Machine-learning estimates, not calculations

I4/mmm MoSi2(101) on Pmn21 Te2SO7(010) | ML-predicted r2SCAN+rVV10 (remark: this method failed a lab check: work of separation) | work of separation 0.85 J/m²
molybdenum disilicide-structured MoSi2(101)/Be(0001) interface | ML-predicted r2SCAN+rVV10 (remark: this method has passed no lab check, and failed one on pairs that react) | work of separation 2.91 J/m²
CuAl(001) [C2/m]/PtAl(111) [P2_13] stack | ML-predicted r2SCAN+rVV10 | work of separation 3.48 J/m²
Co2Si(001) [Pnma]/LuS(100) [Fm-3m] stack | ML-predicted r2SCAN+rVV10 | work of separation 2.86 J/m²
WB2(0001) [P6_3/mmc]/TiB2(10-11) [P6/mmm] stack | ML-predicted r2SCAN+rVV10 | work of separation 5.17 J/m²
Pnma SrZrO3(010) on P-4m2 AlGaAs2(100) [zincblende (110)] | ML-predicted r2SCAN+rVV10 | work of separation 1.27 J/m²
TiRu(100) [Pm-3m]/Ac(111) [Fm-3m] stack | ML-predicted r2SCAN+rVV10 | work of separation 3.39 J/m²
ThN(100) [Fm-3m]/TbMg(100) [Pm-3m] stack | ML-predicted r2SCAN+rVV10 | work of separation 2.7 J/m²